Learned estimates of DFT results for possibly hypothetical materials (not simulated directly):

ML-r2SCAN run on Na6Si2GeH18 (Pmm2, No. 25) finished: mh = 1.72 m0